| crystal | space group | functional | estimated energy gap [eV] |
|---|---|---|---|
| Ba2CoMnAl2F14 | C2/c | ML-r2SCAN+U | 3.88 |